Learned estimates of DFT results (not calculations)

Formula & Space group & Method & Maximum longitudinal piezoelectric stress coefficient [C/m2] \\
\hline
monoclinic Zn$_{3}$Se$_{2}$S & Cc & ML-r2SCAN+rVV10 and r2SCAN & 0.05 \\
hexagonal ZnMnNa$_{2}$B$_{2}$Se$_{6}$ & P-6 & ML-r2SCAN+U and HSE06 & 0.20 \\
PrAl3(NO3)4 & R32, No. 155 & ML-r2SCAN+U and HSE06 & 0.48 \\
tetragonal Mn$_{2}$Mg$_{3}$SrO$_{8}$ & P4mm & ML-r2SCAN+U and HSE06 & 0.64 \\
Li$_{4}$Be$_{3}$P$_{3}$O$_{12}$Cl sodalite & - & ML-r²SCAN & 0.11 \\
orthorhombic ScCsSiO$_{4}$ & Pna2$_{1}$ & ML-r²SCAN & 0.50 \\
orthorhombic SrGeOSe$_{2}$ & P2$_{1}$2$_{1}$2$_{1}$ & ML-r²SCAN & 0.11 \\
cubic AuSrBaP & F-43m & ML-r2SCAN+rVV10 and r2SCAN & 0.18 \\
MgCdS2 & R3m & ML-r²SCAN & 0.37 \\
orthorhombic Bi$_{2}$OS$_{2}$ & Cmc2$_{1}$ & ML-r²SCAN & 2.02 \\
monoclinic V$_{2}$CdK$_{2}$S$_{6}$Cl$_{2}$ & Cm & ML-r²SCAN & 0.47 \\
monoclinic Sc$_{2}$Li$_{2}$GeTe$_{6}$ & Cc & ML-r²SCAN & 0.56 \\
trigonal CdBaO$_{2}$ & P3$_{1}$21 & ML-r²SCAN & 0.99 \\
InAl3Sb4 & P-43m & ML-r2SCAN+rVV10 and r2SCAN & 0.09 \\
MgZnGe2As4 & I-4 & ML-r2SCAN+rVV10 and r2SCAN & 0.05 \\
NiP2S6 & C2 & ML-r2SCAN+rVV10 and r2SCAN & 0.11 \\
BLaO3 & P1 & ML-r2SCAN+U and HSE06 & 0.73 \\
tetragonal ScGa$_{2}$As$_{3}$ & I-4m2 & ML-r2SCAN+rVV10 and r2SCAN & 0.12 \\
rhombohedral Zn$_{4}$HgSe$_{5}$ & R3m & ML-r2SCAN+rVV10 and r2SCAN & 0.17 \\
trigonal IrYSbO$_{6}$ & P312 & ML-PBEsol+U & 0.20 \\
tetragonal Mg$_{4}$LiCs$_{3}$Sb$_{4}$ & I-42m & ML-r²SCAN & 0.02 \\
orthorhombic NdCsSiS$_{4}$ & P2$_{1}$2$_{1}$2$_{1}$ & ML-r2SCAN+rVV10 and r2SCAN & 0.01 \\
triclinic Tb$_{6}$Sr$_{2}$O$_{11}$ & P1 & ML-r²SCAN & 0.21 \\
rhombohedral AlTa$_{3}$P$_{6}$O$_{24}$ & R3 & ML-r²SCAN & 0.12 \\